A fitted model's guesses for real and hypothetical materials (not calculations)

ML-r²SCAN run on a-(SnO₂)₀.₆₈(WO₃)₀.₂₁(SrO)₀.₁₁ (remark: a learned potential made the glass) finished: static k value = 14
ML-r²SCAN run on amorphous Zn57La23Hf15Ti5 oxynitride with 23% N (remark: a learned potential made the glass) finished: static k value = 19
ML-r²SCAN run on amorphous P64B17Na16Ge3 oxide (remark: a learned potential made the glass) finished: static k value = 5.1
ML-r²SCAN run on a-(ZnO)₀.₄₇₇(SnO₂)₀.₃₈₆(Ga₂O₃)₀.₁₃₆ (remark: a learned potential made the glass) finished: static k value = 14